Machine-learning estimates, not calculations

Task: estimate the surrogate r²SCAN+rVV10 result for NbO(110) (niobium monoxide structure) covered by CuAu(101) (remark: this method has passed no lab check, and failed one on pairs that react).
Answer: work of interfacial separation per unit area 2.47 J/m²